Machine-learning estimates, not calculations

P63/mmc Re(10-10) on P-3m1 HfS2(0001) by ML-predicted r2SCAN+rVV10 (remark: this method failed a lab check: work of separation) => interfacial work of separation 1.55 J m-2
orthorhombic IrSi(011)/rhombohedral B13C2(01-12) junction by ML-predicted r2SCAN+rVV10 => interfacial work of separation 3.59 J m-2
InSe(0001) [P-6m2]/rhombohedral Sb2TeSe2(0001) junction by ML-predicted r2SCAN+rVV10 => interfacial work of separation 0.28 J m-2
cubic PbSe(111)/cubic BeSe(111)A junction by ML-predicted r2SCAN+rVV10 => interfacial work of separation 0.44 J m-2
orthorhombic YGe(010)/rhombohedral Ca2AsI(0001) junction by ML-predicted r2SCAN+rVV10 (remark: this method failed a lab check: work of separation) => interfacial work of separation 0.48 J m-2
Pm-3m LaMg(100) on Fm-3m CaF2(110) by ML-predicted r2SCAN+rVV10 (remark: this method failed a lab check: work of separation) => interfacial work of separation 0.64 J m-2
bcc V(110)/orthorhombic BiF3(101) junction by ML-predicted r2SCAN+rVV10 (remark: this method failed a lab check: work of separation) => interfacial work of separation 3.28 J m-2
rhombohedral NaRhO2(0001)/SnSe(100) [Pnma] junction by ML-predicted r2SCAN+rVV10 => interfacial work of separation 0.65 J m-2
P6/mmm FeSn(10-10) on C2/m Ta2Te3(20-1) by ML-predicted r2SCAN+rVV10 => interfacial work of separation 0.65 J m-2
A15 Nb3Te(100)/monoclinic Sr2B2O5(001) junction by ML-predicted r2SCAN+rVV10 (remark: this method failed a lab check: work of separation) => interfacial work of separation 1.43 J m-2
Pm-3m TiIr3(110) on P-4m2 HgCdTe2(112) [zincblende (110)] by ML-predicted r2SCAN+rVV10 (remark: this method failed a lab check: work of separation) => interfacial work of separation 2.22 J m-2
bcc Ta(110)/tetragonal GeO2(100) junction by ML-predicted r2SCAN+rVV10 (remark: this method failed a lab check: work of separation) => interfacial work of separation 4.05 J m-2